Estimates, from a fitted model

Using MgSeO4? Its ML-estimated highest Raman-active frequency is 986 cm^-1.
Using GeTi (Cmc2₁)? Its ML-estimated highest Raman-active frequency is 343 cm^-1.